Machine-learning estimates, not calculations

Calculations on the potassium(110)–zinc blende-structured boron nitride (110) interface with estimated r²SCAN+rVV10 (remark: this method failed its lab check) yield a work of separation of 0.91 J/m². Calculations on cubic molybdenum(100) on top of rhombohedral ZnPtF6(12-32) with estimated r²SCAN+rVV10 (remark: this method failed a lab check: work of separation) yield a work of separation of 3.93 J/m². With estimated r²SCAN+rVV10, we obtain for cubic Nb3Au(100) on top of hexagonal lutetium(10-10) a work of separation of 3.73 J/m². With estimated r²SCAN+rVV10, we obtain for P21/m PbTi3O7(001) on I-42d CuInS2(101) a work of separation of 0.62 J/m². With estimated r²SCAN+rVV10, we obtain for Fm-3m Al(111) on Pm-3m VRh3(100) a work of separation of 4.94 J/m². Calculations on trigonal Ti3O(0001) on top of tetragonal NbGa3(001) with estimated r²SCAN+rVV10 yield a work of separation of 4.2 J/m². With estimated r²SCAN+rVV10, we obtain for the scandium(0001)–molybdenum disilicide (001) interface (remark: this method has passed no lab check, and failed one on pairs that react) a work of separation of 3.9 J/m². Calculations on tungsten(110) [Im-3m] on top of tetragonal SrTiN2(001) with estimated r²SCAN+rVV10 (remark: this method failed a lab check: work of separation) yield a work of separation of 1.16 J/m². With estimated r²SCAN+rVV10, we obtain for cubic cobalt(110) on top of rhombohedral lanthanum aluminate (11-20) (remark: this method failed a lab check: work of separation) a work of separation of 1.34 J/m². With estimated r²SCAN+rVV10, we obtain for Pnma YAlO3(100) on F-43m BP(110) a work of separation of 1.53 J/m². With estimated r²SCAN+rVV10, we obtain for rhombohedral RbSmO2(10-14) on top of cubic lithium bromide (110) a work of separation of 0.59 J/m². Calculations on Pm-3m PdCu3(110) on Pm-3m HoMg(100) with estimated r²SCAN+rVV10 yield a work of separation of 3.42 J/m². Calculations on orthorhombic BaAg2(011) on top of cubic dirhodium phosphide (110) with estimated r²SCAN+rVV10 yield a work of separation of 1.85 J/m². With estimated r²SCAN+rVV10, we obtain for hexagonal YCu5(0001) on top of cubic ZrRh3(111) a work of separation of 4.3 J/m². With estimated r²SCAN+rVV10, we obtain for R-3m As(0001) on I41/amd YSi2(001) a work of separation of 0.61 J/m². With estimated r²SCAN+rVV10, we obtain for orthorhombic divanadium carbide (111) on top of rhombohedral PtCoO2(01-12) a work of separation of 3.78 J/m². With estimated r²SCAN+rVV10, we obtain for Fm-3m K2S(110) on Cmc21 BaMgF4(010) a work of separation of 0.49 J/m². With estimated r²SCAN+rVV10, we obtain for cubic NdHg(100) on top of tetragonal CdZnTe2(001) [zincblende (100)] (remark: this method failed a lab check: work of separation) a work of separation of 1.65 J/m². Calculations on cubic titanium carbide (100) on top of tetragonal zirconium silicon selenide (001) with estimated r²SCAN+rVV10 yield a work of separation of 0.43 J/m². With estimated r²SCAN+rVV10, we obtain for R-3m Sb(0001) on F-43m GaP(111)B (remark: this method failed a lab check: work of separation) a work of separation of 0.64 J/m². Calculations on orthorhombic barium zinc fluoride (010) on top of tetragonal copper gallium telluride (110) with estimated r²SCAN+rVV10 yield a work of separation of 0.47 J/m². Calculations on Fm-3m ScAs(100) on I-42d ZnSnP2(100) with estimated r²SCAN+rVV10 (remark: this method failed a lab check: work of separation) yield a work of separation of 0.66 J/m². With estimated r²SCAN+rVV10, we obtain for tetragonal CuAu(001) on top of cubic ThRh3(110) a work of separation of 4.13 J/m². Calculations on cubic Mo3Ga(110) on top of cubic sodium(110) with estimated r²SCAN+rVV10 yield a work of separation of 1.43 J/m². Calculations on cubic nickel monoaluminide (110) on top of cubic Ti3AlC(110) with estimated r²SCAN+rVV10 yield a work of separation of 3.91 J/m². With estimated r²SCAN+rVV10, we obtain for P4/mbm YB4(001) on Fm-3m Al(100) a work of separation of 2.49 J/m². With estimated r²SCAN+rVV10, we obtain for P-6m2 LiPd(10-10) on Pa-3 CoS2(100) a work of separation of 1.99 J/m². Calculations on cubic trivanadium silicide (110) on top of orthorhombic cadmium uranate (010) with estimated r²SCAN+rVV10 (remark: this method failed a lab check: work of separation) yield a work of separation of 3.35 J/m². With estimated r²SCAN+rVV10, we obtain for I4/mmm In(101) on P63/mmc CuS(0001) a work of separation of 1.12 J/m². Calculations on tetragonal yttrium disilicide (001) on top of hexagonal molybdenum mononitride (10-10) with estimated r²SCAN+rVV10 yield a work of separation of 2.88 J/m². With estimated r²SCAN+rVV10, we obtain for tetragonal dititanium nitride (110) on top of cubic platinum(110) a work of separation of 6.76 J/m². Calculations on orthorhombic V3B4(110) on top of cubic scandium trialuminide (100) with estimated r²SCAN+rVV10 yield a work of separation of 3.25 J/m².